Estimates from a network trained on simulations for materials that may not exist (not simulated directly)

We ran ML-DFT (r2SCAN) on AlMg₆Ge (Amm2, orthorhombic) and found that its plasma frequency is 5.81 eV.
When VTe₂ (P3̄m1, trigonal) is calculated with ML-r²SCAN+rVV10, the plasma frequency is 2.61 eV.
We ran ML-DFT (r2SCAN) on Ti₃FeGe₂ (Cmmm, orthorhombic) and found that its plasma frequency is 2.49 eV.
When Al₅Ru₄Ni (P4/m, tetragonal) is calculated with ML-r²SCAN, from the Fermi surface, the mean plasma frequency is 5.18 eV.
When Rh₄Sc₃Ca (R3̄m, rhombohedral) is calculated with ML-DFT (r2SCAN), the plasma frequency is 5.03 eV.
We ran ML-DFT (r2SCAN) on Ni8Zn36Ga5 (P-43m) and found that its plasma frequency is 3.70 eV.
When Cu₂AgGeS₄ (I4̄2m, tetragonal) is calculated with ML-DFT (r2SCAN), the plasma frequency is 2.39 eV.
When Ni3Hf2 (C2/m) is calculated with ML-DFT (r2SCAN), the plasma frequency is 3.31 eV.
We ran ML-DFT (r2SCAN) on NiCo₆Fe₂Y₃ (C2/m, monoclinic) and found that its plasma frequency is 2.87 eV.
We ran ML-DFT (r2SCAN) on SnNiLi₂ (F4̄3m, cubic) and found that its plasma frequency is 6.68 eV.
We ran ML-DFT (r2SCAN) on Sn₃Mg₄Ba (P4/mmm, tetragonal) and found that its plasma frequency is 1.32 eV.
We ran ML-DFT (r2SCAN) on InAg₅Ge₂ (I4/mmm, tetragonal) and found that its plasma frequency is 7.10 eV.